Learned estimates of DFT results for real and hypothetical materials.

an ML model of a dielectric-dependent hybrid + spin-orbit coupling predicts that the K₀.₅Na₀.₅Ta₀.₇₅Nb₀.₂₅O₃–K₀.₅Ag₀.₅Ta₀.₇₅Sb₀.₂₅O₃ heterointerface, coherently strained to (001)-oriented SrTiO₃ (remark: this method failed a lab check) has a valence-band edge of K₀.₅Na₀.₅Ta₀.₇₅Nb₀.₂₅O₃ above that of K₀.₅Ag₀.₅Ta₀.₇₅Sb₀.₂₅O₃ of -0.2 eV.
ML-r2SCAN+rVV10 predicts that amorphous aluminum tellurium oxide (Te/(Al+Te) = 0.35) (remark: a learned potential made the glass) has a per-atom formation energy of -2.4 eV/atom.
ML-r2SCAN+rVV10 gives a (001)-oriented Bi₆S₆IBr₂Cl₃ surface (space group C2/c) a surface energy per unit area of 0.2 J/m².
an ML model of a calculation of effective masses (r2SCAN on HSE06's structure, without spin-orbit coupling) gives Tl₄Ti₃O₁₂ (space group P1̄) a ⟨mh*⟩ of 5 m0.
ML-HSE06 gives LaRhSe (space group Fmmm) an estimated bandgap energy of 0.0 eV.
ML-r2SCAN gives Na₄GeH₆ (space group R3̄c) (absolute temperature 300 K) an isotopically pure lattice thermal conductivity of 1.3 W/mK.
ML-r2SCAN gives Rb₆Tl₄Sn₅Br₃₀ (space group I2₁3) a shear modulus of 5 GPa.
ML-r2SCAN+rVV10 predicts that amorphous Si–P–N (23 at.% Si, 67 at.% P and 10 at.% N, mass density 3.260 g cm⁻³) (remark: a learned potential made the glass) has a Young's modulus of elasticity of 180 GPa.
an ML model of a learned potential gives amorphous silicon magnesium oxide (Mg/(Si+Mg) = 0.19) a mass density ρm of 2.3 g cm⁻³.
ML-HSE06 predicts that NiH₂P₃O₁₀ (space group P2₁/c) has an estimated bandgap energy of 4.0 eV.
ML-r2SCAN on a learned potential's paths predicts that Mo hopping between interstitial positions in Mo₅Y₄ (space group I4/m) (path: the easiest) has a migration energy barrier of 0.5 eV.
ML-r2SCAN+rVV10 with HSE06 band edges predicts that Si₂N₂O(110)/FeS₂(100) has a valence-band edge of Si₂N₂O above that of FeS₂ of -0.6 eV.
an ML model of a learned potential gives amorphous Al61Si22Y17 oxide a mass density ρm of 3.2 g cm⁻³.
ML-r2SCAN predicts that a dilute Fe impurity in fcc copper has a solution energy relative to the elemental solute of 0.7 eV.
ML-r2SCAN predicts that Cs2SrGeO4 (space group I-4) (at 300 K) has an isotopically pure lattice thermal conductivity of 0.8 W/mK.
ML-HSE06 predicts that a vacant H site in H₆S₂O (space group P2) (remark: further charges may be stable) has a (0/-) level relative to the valence band maximum of 2.1 eV.